Surrogate-model predictions

β-Si3N4 in P63/m, nearest-neighbor pair of Si substituting for N and a Na atom occupying a Si site | estimated HSE06 (remark: shallow levels aren't counted) | transition level above valence band (-1/-2): 3.47 eV
monoclinic HfO2, single Sr atom replacing Hf and substitutional Si on the O site side by side | ML-estimated HSE06 (remark: shallow levels aren't counted) | ε(0/-1) above the valence band maximum: 3.43 eV
ZrO2, O-site N with an adjacent O vacancy in charge state -1, tetragonal | surrogate r2SCAN | migration barrier: 2.32 eV
α-quartz SiO2, Al_Si-Li_i pair | ML-estimated HSE06 | binding energy of the +1 complex: 0.27 eV
BN in F-43m, Cr interstitial in the +2 charge state, zinc-blende | ML-estimated r2SCAN | kinetic barrier to long-range diffusion: 2.47 eV
TiC, Ta(Ti) diffusing via V(Ti), rock-salt | ML-estimated r2SCAN | long-range migration barrier: 5.67 eV
zinc-blende GaAs in F-43m, Cd on Ga's site next to O on As's site | surrogate HSE06 | energy released by the reaction Cd_Ga(-1) + O_As(+1) → Cd_Ga–O_As(0): 1.02 eV
diamond cubic Si in Fd-3m, substitutional Te on the Si site immediately neighbouring a single Mn interstitial | ML-estimated HSE06 (remark: shallow levels aren't counted) | +2/+1 thermodynamic level (from VBM): 0.3 eV